compound, space group, theory, remark, result
SrGa4O7 (strontium gallium oxide), Pmn21, ML-HSE06, -, high-frequency dielectric constant 3.0
cubic HfB12(110) contact to rhombohedral Ba3W2O9(01-12), -, ML-r2SCAN+rVV10 with HSE06 band edges, this method failed a lab check, Ec − EF at the interface 0.9 eV